Predictions of a model fitted to DFT for real and hypothetical materials (not simulated directly).

[ML-r2SCAN] Pb4 Pd1 Pt3 in P-3m1: Debye temperature = 169 K
[ML-r2SCAN] Gd2Hf2Zr4In7 in P63/mmc: Debye temperature = 280 K
[ML-r2SCAN] Ca2 Pt1 Zn2 in C2/c: Debye temperature = 211 K
[ML-r2SCAN] Sr4ZnIr3O12 in P-1: Debye temperature = 392 K
[ML-r2SCAN] H2 Hf1 O3 in Cmc2_1: Debye temperature = 438 K
[ML-r2SCAN+U] As4 Co1 Mn2 O14 Sn1 in P-1: Debye temperature = 434 K
[ML-r2SCAN] Pb15 S20 Ti2 V3 in P-42m: Debye temperature = 180 K
[ML-r2SCAN+rVV10] As1 La4 S2 Sb1 in P2/m: Debye temperature = 288 K
[ML-r2SCAN] Cu1 Ir1 Nb1 Tl1 in Pmmm: Debye temperature = 228 K
[ML-r2SCAN] ThNi2Pt3 in P6/mmm: Debye temperature = 309 K
[ML-r2SCAN] Cu1 Mg1 S4 Si1 in Imma: Debye temperature = 409 K
[ML-r2SCAN+U] Cu3 O8 P2 Sc4 in P2/m: Debye temperature = 507 K
[ML-r2SCAN+U] Ca1 Co1 Fe1 N6 Y1 in Pc: Debye temperature = 503 K
[ML-r2SCAN] C2 Ge2 Re3 Y1 in Cmme: Debye temperature = 372 K
[ML-r2SCAN] Ga4Si3Mo6N16 in P-1: Debye temperature = 627 K
[ML-r2SCAN+rVV10] cadmium selenogallate in I-4: Debye temperature = 226 K
[ML-r2SCAN+U] Ba1 O9 Ra2 Tc3 in C222_1: Debye temperature = 398 K
[ML-r2SCAN] Cu4 Hf1 Rh1 in F-43m: Debye temperature = 362 K
[ML-r2SCAN] Ho2Ta3In4W in Pmc21: Debye temperature = 256 K
[ML-r2SCAN] Ca3 La4 Mg1 Pd5 V1 in P1: Debye temperature = 195 K
[ML-r2SCAN] Ir2 O6 Sc1 in P-31m: Debye temperature = 432 K
[ML-r2SCAN] N1 V1 Zr1 in I4/mmm: Debye temperature = 625 K
[ML-r2SCAN+rVV10] SrScF2Sb2 in P-3m1: Debye temperature = 237 K
[ML-r2SCAN+rVV10] As4 Cd1 Ra1 Si1 Sn1 in I-4: Debye temperature = 229 K